Surrogate-model predictions

We ran ML-r2SCAN+rVV10 on bcc Nb(111) covered by hexagonal LiPd(0001) and found that its work of separation is 3.63 J/m2.